ML-r²SCAN gives the BP(001)/TaAl3 interface an interfacial energy of 1.60 J/m². ML-r²SCAN predicts that the AlSb(001)/TiS interface has an interfacial energy of 0.75 J/m².